# Neural-network predictions for materials that may not exist

Calculations on KWBr6 (space group Cm) (temperature: 300) with ML-r²SCAN yield an average LTC at room temperature excluding isotope scattering, from r2SCAN Boltzmann transport calculations of 0.4 W m-1 K-1.
Calculations on Ba2ScAlS5 (barium scandium aluminum sulfide) (space group Cmc21) (at 300 K) with ML-r2SCAN+rVV10 yield a lattice thermal conductivity without isotope scattering of 2.8 W m-1 K-1.
With ML-r2SCAN+rVV10, we obtain for ordered AlSb0.5P0.5 (space group P2221) (at 300 K) a lattice thermal conductivity without isotope scattering of 28 W m-1 K-1.
Calculations on Ga2AlCrO6 (gallium aluminum chromium oxide) (space group R3) (at 300 K) with ML-r2SCAN+U yield a lattice thermal conductivity without isotope scattering of 16 W m-1 K-1.